Machine-learning estimates, not calculations

MoGe2(001) on Hf3Ge2(100) by ML-estimated r2SCAN+rVV10 → ideal work of separation 3.44 J m-2